Learned estimates of DFT results for materials that may not exist (not first-principles results):

ML-r2SCAN+rVV10 run on a-Zr0.8Al0.17Ge0.03O1.915 (remark: a learned potential made the glass) finished: mass density (ρ) = 5.18 g/cc
ML-r2SCAN meta-GGA run on amorphous Fe51Co36Zr13 (remark: a learned potential made the glass) finished: mass density (ρ) = 7.89 g/cc
ML-r2SCAN+rVV10 run on amorphous Al66Hf34 oxynitride with 41% N (remark: a learned potential made the glass) finished: mass density (ρ) = 5.92 g/cc
ML-r2SCAN+rVV10 run on a-ZrO2-Al2O3-HfO2 (22 mol% Al2O3 and 3.7 mol% HfO2, balance ZrO2) (remark: a learned potential made the glass) finished: mass density (ρ) = 4.97 g/cc
ML-r2SCAN+rVV10 run on a-Hf0.86Ge0.1Ti0.04O2 (remark: a learned potential made the glass) finished: mass density (ρ) = 8.79 g/cc
ML-r2SCAN+rVV10 run on a-Li0.82Si0.18O0.77 (remark: a learned potential made the glass) finished: mass density (ρ) = 2.43 g/cc
ML-r2SCAN meta-GGA run on amorphous Fe72Nb28 (remark: a learned potential made the glass) finished: mass density (ρ) = 8.07 g/cc
ML-r2SCAN+rVV10 run on a-As7Se93 (remark: a learned potential made the glass) finished: mass density (ρ) = 4.21 g/cc
ML-r2SCAN meta-GGA run on amorphous Fe60Hf23P17 alloy (remark: a learned potential made the glass) finished: mass density (ρ) = 9.58 g/cc
ML-r2SCAN meta-GGA run on amorphous Cu84Ti16 alloy (remark: a learned potential made the glass) finished: mass density (ρ) = 8.07 g/cc
ML-r2SCAN+rVV10 run on amorphous Al63Bi37 oxide (remark: a learned potential made the glass) finished: mass density (ρ) = 5.79 g/cc
ML-r2SCAN+rVV10 run on amorphous In76Hf24 oxide (remark: a learned potential made the glass) finished: mass density (ρ) = 7.53 g/cc
ML-r2SCAN+rVV10 run on a-Se26Si10Te64 (remark: a learned potential made the glass) finished: mass density (ρ) = 5.02 g/cc
ML-r2SCAN+rVV10 run on amorphous Al50Zr42Si8 oxynitride with 40% N (remark: a learned potential made the glass) finished: mass density (ρ) = 4.30 g/cc
ML-r2SCAN+rVV10 run on a-Al0.84Zn0.08B0.04Ba0.04O1.44 (remark: a learned potential made the glass) finished: mass density (ρ) = 3.40 g/cc
ML-r2SCAN+rVV10 run on a-Al2O3-SiO2-TiO2 (32.6 mol% SiO2 and 19.3 mol% TiO2, balance Al2O3) (remark: a learned potential made the glass) finished: mass density (ρ) = 3.06 g/cc
ML-r2SCAN meta-GGA run on amorphous Co21Fe70Zr9 alloy (remark: a learned potential made the glass) finished: mass density (ρ) = 7.77 g/cc
ML-r2SCAN meta-GGA run on amorphous Co21Cu45Si34 alloy (remark: a learned potential made the glass) finished: mass density (ρ) = 7.16 g/cc
ML-r2SCAN+rVV10 run on a-SrO-Al2O3-ZrO2 (17.2 mol% ZrO2 and 14.9 mol% Al2O3, balance SrO) (remark: a learned potential made the glass) finished: mass density (ρ) = 4.28 g/cc
ML-r2SCAN meta-GGA run on amorphous Ta70Zr20N10 (remark: a learned potential made the glass) finished: mass density (ρ) = 13.46 g/cc
ML-r2SCAN+rVV10 run on a-Si0.54B0.46OxNy (N/(N+O) = 0.32) (remark: a learned potential made the glass) finished: mass density (ρ) = 2.22 g/cc
ML-r2SCAN+rVV10 run on a-B0.64La0.31Si0.05OxNy (N/(N+O) = 0.3) (remark: a learned potential made the glass) finished: mass density (ρ) = 4.07 g/cc
ML-r2SCAN+rVV10 run on amorphous Ca41Ti32Al27 oxynitride with 10% N (remark: a learned potential made the glass) finished: mass density (ρ) = 3.27 g/cc
ML-r2SCAN meta-GGA run on amorphous B16Fe67Si17 alloy (remark: a learned potential made the glass) finished: mass density (ρ) = 6.80 g/cc